These calculated values have been blurred a little, so none is exact

approximate HSE06 gives a V_Hf vacancy next to an O vacancy in ferroelectric orthorhombic HfO2 (remark: v_Hf(-4) may not be converged; v_Hf can rearrange into a lower defect) a Fermi-level-dependent binding energy at mid-gap of 3.4 eV.